* N32Nb3Sn3Ti26 [R32, no. 155], neutral vacancy on the nitrogen sublattice, N-rich: ML-DFT (r2SCAN) ΔEf 1.19 eV
* Au2NbPd [P4/mmm, no. 123], neutral vacancy on the niobium sublattice, Nb-rich: ML-DFT (r2SCAN) ΔEf 1.55 eV